Task: estimate the ML-r²SCAN result for AuPtPd5Sc6La [C2/m].
Answer: absorption cross section per particle volume (C_abs/V) for a small sphere immersed in water, 700 to 1350 nm 5.98 μm²/μm³

Task: estimate the ML-r²SCAN result for Fe5Nb6O [C2/m].
Answer: absorption cross section per particle volume (C_abs/V) for a small sphere immersed in water, 700 to 1350 nm 3.65 μm²/μm³